Estimated by a model fitted to DFT

Mo3Al2C(110) on a potassium iodide (110) substrate by ML-r²SCAN+rVV10 (remark: this method failed a lab check: work of separation) => ideal work of separation (W_sep) 0.73 J m-2
hafnium nitride (100) on a lithium chloride (100) substrate by ML-r²SCAN+rVV10 (remark: this method failed a lab check: work of separation) => ideal work of separation (W_sep) 0.62 J m-2
R-3m NaLuS2(10-14) on Pnnm InS(100) by ML-r²SCAN+rVV10 => ideal work of separation (W_sep) 0.47 J m-2
K(110) on LiCl(110) (rock salt structure) by ML-r²SCAN+rVV10 (remark: this method failed a lab check: a work of adhesion's change between two substrates) => separation work 0.33 J m-2
Ti3O(10-10) on a Nb5Se4(100) substrate by ML-r²SCAN+rVV10 => ideal work of separation (W_sep) 2.06 J m-2
R-3m KYS2(0001) on P63/mmc MoS2(0001) by ML-r²SCAN+rVV10 => ideal work of separation (W_sep) 0.22 J m-2
Zr5Te4(110) on a hafnium tritelluride (001) substrate by ML-r²SCAN+rVV10 => ideal work of separation (W_sep) 0.82 J m-2
Pd4Se(100) on a palladium(100) substrate by ML-r²SCAN+rVV10 => ideal work of separation (W_sep) 3.55 J m-2
I41/amd YSi2(103) on Pm-3m NbRh3(100) by ML-r²SCAN+rVV10 => ideal work of separation (W_sep) 4.97 J m-2
PdCoO2(0001) on an aluminum phosphate (10-10) substrate by ML-r²SCAN+rVV10 (remark: this method failed a lab check: work of separation) => ideal work of separation (W_sep) 1.26 J m-2
NbRu(101) on a tantalum disulfide (0001) substrate by ML-r²SCAN+rVV10 => ideal work of separation (W_sep) 2.47 J m-2
potassium chloride (100) on a BeO2H2(001) substrate by ML-r²SCAN+rVV10 => ideal work of separation (W_sep) 0.41 J m-2
PtSn(10-11) on a cadmium chloride (0001) substrate by ML-r²SCAN+rVV10 (remark: this method failed a lab check: work of separation) => ideal work of separation (W_sep) 0.42 J m-2
titanium(0001) on a niobium(110) substrate by ML-r²SCAN+rVV10 => ideal work of separation (W_sep) 4.43 J m-2
I4/mmm TiAl3(101) on Pbcm PbO(100) by ML-r²SCAN+rVV10 (remark: this method failed a lab check: work of separation) => ideal work of separation (W_sep) 0.83 J m-2
PaAs2(001) on a LiZn(100) substrate by ML-r²SCAN+rVV10 => ideal work of separation (W_sep) 1.28 J m-2
YGe3(001) on an AlB2-type yttrium disilicide (11-20) substrate by ML-r²SCAN+rVV10 => ideal work of separation (W_sep) 1.7 J m-2
titanium(0001) on a platinum(II) sulfide (101) substrate by ML-r²SCAN+rVV10 (remark: this method failed a lab check: work of separation) => ideal work of separation (W_sep) 3.96 J m-2
zirconium monosulfide (001) on a titanium aluminide (101) substrate by ML-r²SCAN+rVV10 => ideal work of separation (W_sep) 1.72 J m-2
thorium(100) on a zirconium dihydride (101) substrate by ML-r²SCAN+rVV10 => ideal work of separation (W_sep) 2.14 J m-2
Pm-3n Mo3Ga(110) on I4/mmm Y2BiO2(101) by ML-r²SCAN+rVV10 => ideal work of separation (W_sep) 2.43 J m-2
platinum(111) on an aluminum phosphate (10-10) substrate by ML-r²SCAN+rVV10 (remark: this method failed a lab check: work of separation) => ideal work of separation (W_sep) 0.69 J m-2
copper monotelluride (001) on a silicon(111) substrate by ML-r²SCAN+rVV10 (remark: this method failed a lab check: work of separation) => ideal work of separation (W_sep) 1.03 J m-2
barium zinc fluoride (010) on a red lead (100) substrate by ML-r²SCAN+rVV10 => ideal work of separation (W_sep) 0.46 J m-2